Within ML-r²SCAN, the (02-21) surface of Pr2Zr3GaNi2 (P-3m1) is found to have a surface energy of 1.4 J/m². CuPd(110)/SrMoO4(112) was studied in ML-r²SCAN+rVV10 with HSE06 band edges, where its electron barrier equals 1.4 eV. Ra3Ge4Te (Pnma) was studied in ML-r²SCAN+rVV10, where its bulk modulus equals 28 GPa. Within ML-r²SCAN, a neutral vacancy on the Ga sublattice (VGa) in Ga2MnSbP8O28 (C2/m) (Ga-rich chemical potentials) is found to have a defect formation energy of 10.3 eV. Within ML-GGA-PBEsol, Sr6AgO6Cl (R-3) is found to have an energy of formation of -2.5 eV per atom. Within ML-r²SCAN, a neutral vacancy on the Te sublattice (VTe) in CdSiTe3 (P21/c) (Te-rich chemical potentials) is found to have a defect formation energy of 1.3 eV. The (80-1) surface of Zn3W4Mo4 (C2/m) was studied in ML-r²SCAN, where its surface energy equals 2.6 J/m². Within ML-r²SCAN, LiRa2BeB3O8 (C2/m) (remark: without LO-TO splitting) is found to have a top optical phonon of 1384 cm⁻¹. Within ML-r²SCAN, the (110) surface plane of Rh5Al3MgLa18 (I-42m) is found to have a surface energy of 0.9 J/m². Within ML-r²SCAN, BiAlO4 (P2/c) is found to have a mean lattice thermal conductivity with one isotope of each element at 300 K by the Boltzmann equation in r2SCAN of 13 W/(m K). Ti on Nb's site in RbLi4NbO5 (P-1) was studied in ML-r²SCAN with HSE06 band edges (remark: further charges may be stable), where its transition level above valence band (0/-1) equals 1.4 eV. Nb3Ta3Mg3O11 (P3m1) was studied in ML-HSE06, where its estimated band gap equals 1.2 eV. germanium-silicon-arsenic-selenium glass (29 at.% Ge, 9 at.% Si, 21 at.% As and 41 at.% Se) was studied in an ML model of a learned potential, where its density equals 4.3 g/cm³. Within ML-r²SCAN+rVV10 with HSE06 band edges, Co(0001) on BN(0001) (layered boron nitride structure) is found to have an electron barrier of 3.3 eV. Within ML-r²SCAN+rVV10, a film of InGaP2(100) [P-4m2] [zincblende (110)] on ThCl4(100) [I41/amd] (remark: this method failed a lab check) is found to have a work of separation of 0.4 J/m². Within ML-r²SCAN+rVV10 with HSE06 band edges, a native F interstitial (F_{i}) in AgNaCs2F6 (Fm-3m) (remark: further charges may be stable) is found to have a transition level above valence band (0/-1) of 2.1 eV. Within ML-r²SCAN, the (010) surface plane of YHf3N (Cm) is found to have a surface energy of 1.7 J/m². Within ML-r²SCAN+rVV10, the (11-1) surface of Cd3Zn5Cl16 (C2/m) is found to have a surface energy of 0.3 J/m². Within ML-r²SCAN+U, Ni3OF5 (P1) is found to have a mean electron mass of 18 electron masses. Within ML-r²SCAN, the (112) surface plane of Cu8Ca7LiTe16 (Cm) is found to have a surface energy of 0.4 J/m². Within ML-r²SCAN+rVV10, monolayer GeS on Mo(111) is found to have a unrelaxed work of separation of 4.5 J/m². Al2Pr2SrO7 (Cc) (at T = 300 K) was studied in ML-r²SCAN, where its isotopically pure lattice thermal conductivity equals 4 W/(m K). Within ML-r²SCAN, Ga2La5Sb (I4/mcm) is found to have a bulk modulus of 46 GPa. ScAlSi8Sn2 (Cmc21) was studied in ML-r²SCAN+rVV10, where its shear modulus equals 47 GPa.